KNbO3/LaSc0.75Al0.25O3 heterostructure, (001) orientation, at the in-plane lattice constant of Sr0.5Pb0.5Zr0.25Ti0.75O3
functional: an ML model of a dielectric-dependent hybrid+SOC
remark: this method failed a lab check
electron barrier from the first layer into the second: 3.41 eV

Ba0.5Pb0.5TiO3/KNb0.75Sb0.25O3 on La0.5Bi0.5Al0.25Sc0.75O3(001)
functional: an ML model of a dielectric-dependent hybrid+SOC
remark: this method failed a lab check
electron barrier from the first layer into the second: -0.37 eV

AgNbO3/SrHfO3 heterostructure, (001) orientation, at the in-plane lattice constant of LaAl0.5Y0.5O3
functional: an ML model of a dielectric-dependent hybrid+SOC
remark: this method failed a lab check
electron barrier from the first layer into the second: 3.00 eV

PbGe0.5Hf0.5O3/KTaO3 heterostructure, (001) orientation, at the in-plane lattice constant of K0.5Ag0.5Ta0.75Sb0.25O3
functional: an ML model of a dielectric-dependent hybrid+SOC
remark: this method failed a lab check
electron barrier from the first layer into the second: -0.31 eV

LaAl0.75Y0.25O3/BaTiO3 on SrTiO3(001)
functional: an ML model of a dielectric-dependent hybrid+SOC
remark: this method failed a lab check
electron barrier from the first layer into the second: -2.87 eV

β-Al1.25In0.25Ga0.5O3/β-Al0.75In0.5Ga0.75O3 heterostructure, (010) orientation, at the in-plane lattice constant of β-Al0.25Ga1.75O3
functional: an ML model of a dielectric-dependent hybrid+SOC
remark: this method failed a lab check
electron barrier from the first layer into the second: -0.83 eV

La0.5Bi0.5Lu0.5Y0.5O3/BiScO3 heterostructure, (001) orientation, at the in-plane lattice constant of KNbO3
functional: an ML model of a dielectric-dependent hybrid+SOC
remark: this method failed a lab check
electron barrier from the first layer into the second: -0.58 eV

β-Ga2O3/β-In0.5Al0.5GaO3 heterostructure, (001) orientation, at the in-plane lattice constant of β-Al0.75In0.25GaO3
functional: an ML model of a dielectric-dependent hybrid+SOC
remark: this method failed a lab check
electron barrier from the first layer into the second: -0.03 eV